According to ML-r2SCAN with HSE06 band edges, In on Cd's site in CdZn4Se5 (I-4m2) (in the growth that favours it most) (remark: further charges may be stable) has a formation energy (EF = Eg/2) of -0.17 eV.
According to ML-r2SCAN+rVV10 with HSE06 band edges, TiAl(101) on BaWO4(001) (scheelite structure) has an electron Schottky barrier of 1.36 eV.
According to ML-r2SCAN, Al2O5W (C2/m, monoclinic) (temperature: 300) has an average lattice thermal conductivity κL at 300 K without isotope scattering (Boltzmann transport equation, r2SCAN) of 21.5 W m-1 K-1.
According to ML-r2SCAN+rVV10, KSe (dipotassium diselenide) (P63/mmc, hexagonal) has a predicted band gap of 1.11 eV.